Estimated by a model fitted to DFT

Q: What does ML-predicted HSE06 give for Na on Si's site next to interstitial Cr in beta-Si3N4 [P63/m]?
A: The energy lowering upon pairing, Na_Si(-1) + Cr_i(+2) → Na_Si–Cr_i(+1) is 3.28 eV.

Task: estimate the ML-estimated HSE06 result for interstitial Be next to interstitial Cl in cubic BN.
Answer: binding energy of the pair in charge state +1 2.61 eV

Task: estimate the surrogate HSE06 result for the 1NN complex of Cl on the As sublattice with the N-on-As substitution in zinc-blende GaAs.
Answer: energy released by the reaction Cl_As(+2) + N_As(0) → Cl_As–N_As(+2) 0.16 eV

Q: What does surrogate HSE06 give for the Ca_Hf-Co_i pair in monoclinic HfO2?
A: The association energy for Ca_Hf(-2) + Co_i(+1) → Ca_Hf–Co_i(-1) is 0.87 eV.